Approximate values from a learned model:

With ML-r2SCAN, we obtain for Ta6V14PtAu6 (I4/mmm) a K_0 of 175 GPa. With ML-r²SCAN+rVV10 with HSE06 band edges, we obtain for a cubic C(111)/SrSi₆N₈(100) junction a valence band offset E_v(C) − E_v(SrSi₆N₈) of 1.14 eV. Calculations on Li2 Na1 O18 Re3 Sr6 (Pm, no. 6) with ML-r²SCAN+rVV10 yield a K_0 of 92 GPa. With ML-r2SCAN, we obtain for Cu2 Ga1 Sc3 (P3̄m1, no. 164) a K_0 of 93 GPa. With ML-r²SCAN+rVV10, we obtain for Ta3SBr6Cl (P3m1) an average electron effective mass of 2.8 mₑ. Calculations on Bi1 Cl6 K2 Na1 (P2₁, no. 4) with ML-r²SCAN+rVV10 yield a hole eff. mass of 5.9 mₑ. With ML-r²SCAN with HSE06's shift, we obtain for Sb₂₆Ge₄₃S₃₁ glass (remark: a learned potential made the glass; this method failed a lab check) an estimated Tauc gap of 0.42 eV. Calculations on the (110) face of Ge1 S6 Sb3 (Cmc2₁, no. 36) with ML-r²SCAN+rVV10 yield a workfunction of 4.80 eV. With ML-r2SCAN, we obtain for Y6NiGe2S14 (P3) (remark: without LO-TO splitting) a maximum zone-center phonon frequency (no LO-TO splitting) of 433 cm-1. With ML-r2SCAN, we obtain for the (11-20) surface of RhNbFeAl3 (R-3m) a workfunction of 4.53 eV. Calculations on N_Se in Mg1 Se2 Zn1 (Cm, no. 8) with ML-r²SCAN+rVV10 with HSE06 band edges (remark: further charges may be stable) yield an acceptor level (0/1-) above E_v of 0.41 eV. Calculations on La1 Nb2 O8 Tl3 (P3̄m1, no. 164) with ML-r2SCAN yield an average electron effective mass of 0.78 mₑ.